Surrogate-model predictions

Task: estimate the estimated HSE06 result for the Cu_Zr-Sc_Zr pair in monoclinic ZrO2.
Answer: binding energy (attraction positive) for Cu_Zr(+1) + Sc_Zr(0) → Cu_Zr–Sc_Zr(+1) 0.84 eV

Q: What does estimated HSE06 give for S on the Te sublattice adjacent to the F_i defect in zinc-blende ZnTe?
A: The stabilization energy of the pair in S_Te(0) + F_i(+1) → S_Te–F_i(+1) is 0.37 eV.

Q: What does estimated HSE06 give for a beryllium atom occupying an aluminum site next to a S_O substitution in sapphire (Al2O3) (remark: shallow levels aren't counted)?
A: The energy of the +5/+3 transition above the valence band top is 0.41 eV.

Q: What does ML-estimated HSE06 give for a nearest-neighbor pair of a H_i interstitial and Si replacing an O atom in cubic In2O3?
A: The binding energy (positive if they attract) (between neutral defects) is 1.2 eV.

Q: What does ML-predicted r2SCAN give for Te in interstitial configuration with charge +2 in fluorite CaF2?
A: The migration barrier is 1.59 eV.

Task: estimate the surrogate HSE06 result for Re on Cu's site next to Sn on Cu's site in cuprite (Cu2O).
Answer: complex binding energy, Re_Cu(+1) + Sn_Cu(+1) → Re_Cu–Sn_Cu(+2) -0.25 eV

Q: What does estimated HSE06 give for C on Cd's site next to interstitial Co in sphalerite-type CdTe?
A: The binding energy (positive if they attract) (Fermi level at mid-gap) is 0.22 eV.

Q: What does ML-HSE06 give for interstitial N beside a Cd atom occupying a W site in 2H-WSe2?
A: The binding energy of the pair in charge state -1 is 1.73 eV.

Q: What does ML-estimated HSE06 give for Ag on the Zn site paired with Sb in place of one Zn atom in InGaZnO4 in P2/m (an ordered alloy) (remark: shallow levels aren't counted)?
A: The transition level above valence band (+3/+2) is 0.03 eV.

Q: What does ML-HSE06 give for Sc on Zn's site next to interstitial Cu in wurtzite ZnO?
A: The binding energy (positive if they attract) (Sc_Zn(+1) + Cu_i(+1) → Sc_Zn–Cu_i(+2)) is -0.41 eV.

Q: What does estimated HSE06 give for Li substituting for Sc next to S replacing an O atom in bixbyite Sc2O3?
A: The binding energy when E_F lies at mid-gap is 0.81 eV.

Q: What does estimated HSE06 give for Na on Hf's site next to Sb on Hf's site in Hf0.5Zr0.5O2 in hafnia's polar orthorhombic form, with Hf and Zr in alternate (001) planes?
A: The complex binding energy for total charge +1 is 0.35 eV.